Estimates, from a fitted model

For each compound: ML-estimated formation enthalpy [eV/atom]; ML-estimated tensile modulus [GPa]
Ti₀.₇₁₀₅V₀.₃₀₄₅S₂ is -1.29 65
TeSO₅ is -1.28 62
KIBr2 is -1.09 11.2
InBr2 is -0.94 14.8
Cd3B4S2O15 is -1.99 86
Cs₆AgO₄ is -1.15 24.8
ZnMo₀.₂Cl₁.₈ is -1.26 27.2
Ru₃Ni is 0.03 379
Ba3Li2 is -0.05 12.2
Cd₂N₆ is 0.53 41.9
K₂INO₃ is -1.10 21.2
Sc₈TiC₇ is -0.76 207
ZnH₂S₂ is -0.52 31.9
Na₀.₀₃Eu₀.₉₇O₀.₉₆ is -3.13 135
FeCu₂SnO₄ is -1.28 99
Tb₆WO₁₂ is -3.58 186